Surrogate-model predictions

ML-estimated HSE06 hybrid DFT gives Li on Hf's site next to W on Hf's site in monoclinic HfO2 in P21/c an Eb (Li_Hf (q = -3) + W_Hf (q = +1) -> (Li_Hf–W_Hf) (q = -2), positive means attraction) of 0.99 eV.

surrogate HSE06 hybrid DFT predicts that B on Al's site next to Sr on Al's site in θ-Al2O3 in C2/m has an Eb (B_Al (q = 0) + Sr_Al (q = +1) -> (B_Al–Sr_Al) (q = +1), positive means attraction) of 1.18 eV.

ML-estimated r2SCAN meta-GGA predicts that Ca migration by the vacancy mechanism in SiC in F-43m (3C, on C's site, paired with a vacancy of C, charge +2) has a migration barrier of 5.42 eV.

surrogate HSE06 hybrid DFT predicts that a Zn–vacancy defect pair (ZnSi–VSi) in α-quartz O2Si has an Eb (Zn_Si (q = +1) + V_Si (q = 0) -> (Zn_Si–V_Si) (q = +1), positive means attraction) of 2.87 eV.